* Ca2Sc2(B2O5)(BO3)2 [P-1, triclinic]: ML-r2SCAN (remark: without LO-TO splitting) top zone-centre optical mode 1393 cm^-1
* PbBi12O20 [I23], interstitial O, in the growth that favours it most: ML-r²SCAN with HSE06 band edges (remark: further charges may be stable) defect formation energy E^f for a mid-gap Fermi level 1.66 eV
* BaAg2GaO4 [I222], neutral O vacancy, O-rich: ML-r2SCAN E_form 1.46 eV
* amorphous Ge33Si32Se35: an ML model of a learned potential mass density (ρ) 4.01 g cm⁻³
* a-Fe0.77Cu0.1Cr0.09Ti0.04: ML-r2SCAN (remark: a learned potential made the glass) E_form 0.19 eV/atom
* In3C2F [Pnma, orthorhombic]: ML-r2SCAN ΔHf -0.35 eV/atom
* Mo(110)/BaO-terminated BaZrO3(001) (cubic perovskite type) stack: ML-r²SCAN+rVV10 (remark: this method failed a lab check) work of separation W_sep 0.93 J m-2
* β-Al0.75In0.5Ga0.75O3/β-Al1.25In0.5Ga0.25O3 interface, pseudomorphic on β-Ga2O3(001): an ML model of a dielectric-dependent hybrid + SOC (remark: this method failed a lab check) valence-band edge of β-Al0.75In0.5Ga0.75O3 above that of β-Al1.25In0.5Ga0.25O3 0.22 eV
* Sb(0001) on La2SiO5(−101) (X1 oxyorthosilicate structure): ML-r²SCAN+rVV10 with HSE06 band edges electron injection barrier 3.51 eV
* a-Zr0.41Sc0.3Si0.29: ML-r2SCAN (remark: a learned potential made the glass; the modulus is about 15% above a fully relaxed glass's) Young's modulus (Y) 103 GPa
* HfPd3/GaN(10-10) contact: ML-r²SCAN with HSE06 band edges (remark: this method failed a lab check) electron injection barrier 0.94 eV
* beryllium titanium selenide Be3TiSe5 [I4/mcm, tetragonal]: ML-r2SCAN bulk modulus B0 48.8 GPa